{"compound": "IrGa on InGaP2(001)", "method": "ML-r2SCAN with HSE06 band edges", "remark": "this method failed a lab check", "n-type Schottky barrier [eV]": 0.82}
{"compound": "film of HfGe2 on SiGe (001)", "method": "ML-r2SCAN with HSE06 band edges", "remark": "this method failed a lab check", "n-type Schottky barrier [eV]": 0.62}
{"compound": "film of PtCoO2 on Si (110), with segregated Sc", "method": "ML-r2SCAN with HSE06 band edges", "remark": "this method failed a lab check", "n-type Schottky barrier [eV]": 0.27}
{"compound": "film of Ti2Pd3 on GaN (000-1)", "method": "ML-r2SCAN with HSE06 band edges", "remark": "this method failed a lab check", "n-type Schottky barrier [eV]": 0.85}
{"compound": "La5Si3 on AlSb(001)", "method": "ML-r2SCAN with HSE06 band edges", "remark": "this method failed a lab check", "n-type Schottky barrier [eV]": 0.55}
{"compound": "NbCr2 on InGaAs2(001)", "method": "ML-r2SCAN with HSE06 band edges", "remark": "this method failed a lab check", "n-type Schottky barrier [eV]": -0.05}
{"compound": "film of ZrNi on Ge (001)", "method": "ML-r2SCAN with HSE06 band edges", "remark": "this method failed a lab check", "n-type Schottky barrier [eV]": 0.41}
{"compound": "film of YIr2 on O-terminated diamond (001)", "method": "ML-r2SCAN with HSE06 band edges", "remark": "this method failed a lab check", "n-type Schottky barrier [eV]": 3.99}
{"compound": "film of ScNiSi on BAs (001)", "method": "ML-r2SCAN with HSE06 band edges", "remark": "this method failed a lab check", "n-type Schottky barrier [eV]": 1.15}
{"compound": "film of Be5Au on CdTe (001)", "method": "ML-r2SCAN with HSE06 band edges", "remark": "this method failed a lab check", "n-type Schottky barrier [eV]": 0.25}
{"compound": "film of YB12 on CdS (000-1)", "method": "ML-r2SCAN with HSE06 band edges", "remark": "this method failed a lab check", "n-type Schottky barrier [eV]": 0.13}
{"compound": "film of TaAl3 on H-terminated diamond (001)", "method": "ML-r2SCAN with HSE06 band edges", "remark": "this method failed a lab check", "n-type Schottky barrier [eV]": 4.86}
{"compound": "Mo2B on c-BN(110)", "method": "ML-r2SCAN with HSE06 band edges", "remark": "this method failed a lab check", "n-type Schottky barrier [eV]": 2.95}
{"compound": "film of ErSi on CdZnTe2 (110)", "method": "ML-r2SCAN with HSE06 band edges", "remark": "this method failed a lab check; 4f levels left out", "n-type Schottky barrier [eV]": 0.34}
{"compound": "WNi4 on ZnO(000-1)", "method": "ML-r2SCAN with HSE06 band edges", "remark": "this method failed a lab check", "n-type Schottky barrier [eV]": 0.12}
{"compound": "LaIr2 on AlN(000-1)", "method": "ML-r2SCAN with HSE06 band edges", "remark": "this method failed a lab check", "n-type Schottky barrier [eV]": 2.79}
{"compound": "film of Zr on SiGe (110)", "method": "ML-r2SCAN with HSE06 band edges", "remark": "this method failed a lab check", "n-type Schottky barrier [eV]": 0.60}
{"compound": "film of Mg2La on O-terminated diamond (110)", "method": "ML-r2SCAN with HSE06 band edges", "remark": "this method failed a lab check", "n-type Schottky barrier [eV]": 3.72}
{"compound": "film of Tl on 3C-SiC (001)", "method": "ML-r2SCAN with HSE06 band edges", "remark": "this method failed a lab check", "n-type Schottky barrier [eV]": 0.52}
{"compound": "NbRh on SiGe(110)", "method": "ML-r2SCAN with HSE06 band edges", "remark": "this method failed a lab check", "n-type Schottky barrier [eV]": 0.70}
{"compound": "film of Pt3Si on CdS (10-10)", "method": "ML-r2SCAN with HSE06 band edges", "remark": "this method failed a lab check", "n-type Schottky barrier [eV]": 0.45}
{"compound": "film of Ti3AlC2 on InP (110)", "method": "ML-r2SCAN with HSE06 band edges", "remark": "this method failed a lab check", "n-type Schottky barrier [eV]": 0.16}
{"compound": "WN on InGaP2(001)", "method": "ML-r2SCAN with HSE06 band edges", "remark": "this method failed a lab check", "n-type Schottky barrier [eV]": 0.64}
{"compound": "film of Ca3Au on c-BN (110)", "method": "ML-r2SCAN with HSE06 band edges", "remark": "this method failed a lab check", "n-type Schottky barrier [eV]": 2.03}
{"compound": "film of Cu2Sb on 3C-SiC (001)", "method": "ML-r2SCAN with HSE06 band edges", "remark": "this method failed a lab check", "n-type Schottky barrier [eV]": 0.39}
{"compound": "film of YGa6 on AlN (10-10)", "method": "ML-r2SCAN with HSE06 band edges", "remark": "this method failed a lab check", "n-type Schottky barrier [eV]": 2.39}
{"compound": "Pt5Ga3 on AlP(001)", "method": "ML-r2SCAN with HSE06 band edges", "remark": "this method failed a lab check", "n-type Schottky barrier [eV]": 0.83}
{"compound": "film of ZrZn2 on Ga2AsP (110)", "method": "ML-r2SCAN with HSE06 band edges", "remark": "this method failed a lab check", "n-type Schottky barrier [eV]": 0.92}
{"compound": "film of PtSn4 on AlN (000-1)", "method": "ML-r2SCAN with HSE06 band edges", "remark": "this method failed a lab check", "n-type Schottky barrier [eV]": 2.94}
{"compound": "film of TiZn2 on CdZnTe2 (110)", "method": "ML-r2SCAN with HSE06 band edges", "remark": "this method failed a lab check", "n-type Schottky barrier [eV]": 0.50}
{"compound": "film of ZrAs on Ge (110)", "method": "ML-r2SCAN with HSE06 band edges", "remark": "this method failed a lab check", "n-type Schottky barrier [eV]": 0.48}
{"compound": "film of Zr2Rh on 6H-SiC (000-1)", "method": "ML-r2SCAN with HSE06 band edges", "remark": "this method failed a lab check", "n-type Schottky barrier [eV]": 1.36}